These calculated values have been blurred a little, so none is exact

Q: What does approximate HSE06 give for F on the C sublattice directly beside a single C atom replacing Si in 4H-SiC (space group P63mc)?
A: The binding energy (positive if they attract) (Fermi level at mid-gap) is 1.58 eV.

Task: estimate the approximate HSE06 result for the nearest-neighbour pair of a single Cr interstitial and one Zn atom in place of a host Si atom in diamond cubic Si (space group Fd-3m).
Answer: binding energy (positive if they attract) (Zn_Si(-2) + Cr_i(+1) → Zn_Si–Cr_i(-1)) 1.01 eV

Q: What does approximate HSE06 give for Ti substituting for Ga and the Ga vacancy on neighbouring sites in β-Ga2O3 (remark: v_Ga can rearrange into a lower defect)?
A: The binding energy of the pair in charge state -2 is 1.88 eV.

Q: What does approximate HSE06 give for silicon replacing a gallium atom paired with the indium vacancy in InGaZnO4 (space group P2/m) (an ordered alloy) (remark: Si_Ga–v_In can rearrange into a lower defect)?
A: The pair binding energy (Si_Ga(+1) + v_In(-2) → Si_Ga–v_In(-1)) is 0.81 eV.

Task: estimate the approximate HSE06 result for the first-neighbour pair formed by a single Hf vacancy and W occupying one Hf site in monoclinic HfO2 (remark: W_Hf–v_Hf(+2) can rearrange into a lower defect; the host may rearrange around W_Hf–v_Hf(+2); a lower state of W_Hf–v_Hf(+2) may be missing; W_Hf–v_Hf can rearrange into a lower defect; the host may rearrange around v_Hf(0)).
Answer: energy gain upon W_Hf(+2) + v_Hf(0) → W_Hf–v_Hf(+2) -0.44 eV

Q: What does approximate HSE06 give for the nearest-neighbour pair of P on the Ge sublattice and a single Sn atom replacing Ge in SiGe, ordered as zinc blende (the real alloy is random) (remark: P_Ge–Sn_Ge(+1) can rearrange into a lower defect; Sn_Ge(0) can rearrange into a lower defect)?
A: The binding energy, neutral complex from neutral partners is 0.03 eV.

Task: estimate the approximate HSE06 result for the Al_B-B_N complex in hexagonal BN.
Answer: binding energy (positive if they attract) (Al_B(0) + B_N(-1) → Al_B–B_N(-1)) 0.67 eV

Task: estimate the approximate HSE06 result for N replacing a C atom beside N on the C site in diamond.
Answer: neutral binding energy 4.1 eV

Q: What does approximate HSE06 give for a nearest-neighbor pair of a missing O atom and Ga on the Ge site in rutile GeO2 (space group P42/mnm)?
A: The binding energy (positive if they attract) (Ga_Ge(-1) + v_O(+2) → Ga_Ge–v_O(+1)) is 0.71 eV.

Task: estimate the approximate HSE06 result for Ge substituting for Al as a nearest neighbour of the Y_Al substitutional defect in α-Al2O3.
Answer: complex binding energy for total charge +1 -0.17 eV

Task: estimate the approximate HSE06 result for La on the Hf sublattice with Sr substituting for Hf as its nearest neighbour in Hf0.5Zr0.5O2 in hafnia's polar orthorhombic form, with Hf and Zr in alternate (001) planes.
Answer: pair binding energy at total charge 0 0.2 eV

Task: estimate the approximate HSE06 result for a vacancy of Ga next to interstitial H in wurtzite GaN (space group P63mc).
Answer: binding energy (positive if they attract) (v_Ga(-2) + H_i(+1) → v_Ga–H_i(-1)) 3.55 eV

Task: estimate the approximate HSE06 result for a complex of Cl at an O site and Zn at a Cu site in cuprite Cu2O (remark: the host may rearrange around Cl_O–Zn_Cu(-2); the host may rearrange around Cl_O(-1)).
Answer: binding energy (positive if they attract) (Fermi level at the conduction band's bottom) 1.12 eV

Task: estimate the approximate HSE06 result for C on O's site next to a vacancy of O in α-quartz SiO2 (remark: C_O–v_O(-2) has rearranged away from the named sites).
Answer: binding energy for E_F pinned at the conduction band's bottom 1.12 eV

Task: estimate the approximate HSE06 result for a single Mg vacancy directly beside the Sc-on-Mg substitution in MgO (space group Fm-3m).
Answer: binding energy of the pair in charge state +2 -0.08 eV

Task: estimate the approximate HSE06 result for the Cu_Ga-Mg_Ga pair in zinc-blende GaAs.
Answer: defect-pair binding energy for Cu_Ga(0) + Mg_Ga(-1) → Cu_Ga–Mg_Ga(-1) -0.14 eV

Task: estimate the approximate HSE06 result for Br on Te's site next to a vacancy of Cd in zinc-blende CdTe.
Answer: binding energy (positive if they attract) (Br_Te(+1) + v_Cd(0) → Br_Te–v_Cd(+1)) 0.25 eV

Q: What does approximate HSE06 give for a complex of a Mg_In substitution and a Si_In substitution in zinc-blende InP?
A: The charge-conserving binding energy for Mg_In(-1) + Si_In(+1) → Mg_In–Si_In(0) is 0.07 eV.

Task: estimate the approximate HSE06 result for N occupying one O site directly beside F at a site normally held by O in anatase TiO2 (remark: F_O–N_O(+8) may not be converged; the host may rearrange around N_O(+7); N_O(+7) may not be converged).
Answer: stabilization energy of the pair in F_O(+1) + N_O(+7) → F_O–N_O(+8) -1.07 eV

Q: What does approximate HSE06 give for a complex of a single Si atom replacing Ge and the S_Ge substitutional defect at nearest-neighbour separation in germanium?
A: The neutral complex dissociation energy is 0.81 eV.

Task: estimate the approximate HSE06 result for Cd substituting for Ga directly beside a single Si atom replacing Ga in zinc-blende GaP.
Answer: binding energy (positive if they attract) (Fermi level at the conduction band's bottom) 0.23 eV

Q: What does approximate HSE06 give for a nearest-neighbor pair of P on the Si site and N in place of one O atom in ZrSiO4 (space group I41/amd) (remark: the host may rearrange around N_O–P_Si(+3))?
A: The pair binding energy at total charge +3 is -0.78 eV.

Q: What does approximate HSE06 give for Si on Al's site next to Si on Al's site in zinc-blende AlAs (space group F-43m)?
A: The defect-pair binding energy for Si_Al(+1) + Si_Al(+1) + 2 e⁻ → Si_Al–Si_Al(0) is 0.06 eV.

Q: What does approximate HSE06 give for a nearest-neighbor pair of a Zn atom at an interstitial site and Mg on the Zn site in wurtzite ZnO (remark: Mg_Zn–Zn_i(+2) has rearranged away from the named sites)?
A: The binding energy evaluated at mid-gap is 0.32 eV.

Q: What does approximate HSE06 give for the nearest-neighbour configuration of a single C atom replacing S and the V_W defect in tungstenite (WS2) (space group P63/mmc)?
A: The complex binding energy for total charge -1 is 1.49 eV.

Q: What does approximate HSE06 give for the Si_Zr-V_Zr complex in monoclinic ZrO2 (remark: the host may rearrange around Si_Zr–v_Zr(0); the host may rearrange around v_Zr(0); v_Zr can rearrange into a lower defect)?
A: The binding energy (positive if they attract) (between neutral defects) is 1.21 eV.

Task: estimate the approximate HSE06 result for Ga on Al's site next to Ge on Al's site in wurtzite AlN (space group P63mc).
Answer: neutral complex dissociation energy -0.13 eV

Task: estimate the approximate HSE06 result for substitutional Si on the As sublattice paired with a B vacancy in zinc-blende BAs.
Answer: energy gain upon Si_As(-1) + v_B(-1) → Si_As–v_B(-2) 0.39 eV